Approximate values from a learned model for materials that may not exist

an ML model of a dielectric-dependent hybrid + spin-orbit coupling predicts that the junction between Ba0.5Pb0.5TiO3 and Ba0.5Sr0.5Zr0.5Ge0.5O3, coherently strained to (001)-oriented KTaO3 (remark: this method failed a lab check) has a valence band offset of Ba0.5Pb0.5TiO3 with respect to Ba0.5Sr0.5Zr0.5Ge0.5O3 of 1.2 eV.